Estimates, from a fitted model

ML-estimated bulk modulus [GPa]
Zr1.008Cd0.9Ir0.98Pd0.112 = 151
HfMn3 = 130
Al2Au5F21 = 20.0
Cd12La = 54
Ti0.05Zr0.95P2O7 = 83
HfO7P2 = 100
Cl3Tl = 12.9
Pd3Si = 181